Properties predicted by machine learning for real and hypothetical materials (not calculations):

[ML-r2SCAN] interface between crystalline MoN and HfSiO4 (remark: a learned potential made the glass; this method failed a lab check): effective gate work function φ_m,eff = 4.38 eV
[ML-r²SCAN+U] Cu4P7SF36 [P-6, no. 174] (remark: without LO-TO splitting): top zone-centre optical mode = 1007 1/cm
[ML-r2SCAN] Ti2Sn2Au2O [Fd-3m, no. 227]: B_0 = 119 GPa
[ML-r²SCAN with HSE06's shift] amorphous S0.49Te0.37As0.14 (remark: a learned potential made the glass; this method failed a lab check): predicted optical band gap E_g from the Tauc plot = 0.88 eV
[ML-r²SCAN+rVV10] Cu3Au(111) on Sr-ended SrHfO3(101) (orthorhombic perovskite structure) (remark: this method failed a lab check): work of separation = 1.02 J/m²
[ML-r2SCAN] CuAg4C2 [Cmmm, no. 65]: G = 38.3 GPa
[ML-r²SCAN and r²SCAN+rVV10] ordered Al0.5In0.5Bi3S6 [P-3m1, no. 164]: clamped-ion dielectric permittivity ε(∞) = 10.3
[ML-r²SCAN+rVV10] fluorite-type SrF2(111)–Au(111) interface (remark: this method failed a lab check): work of separation = 0.43 J/m²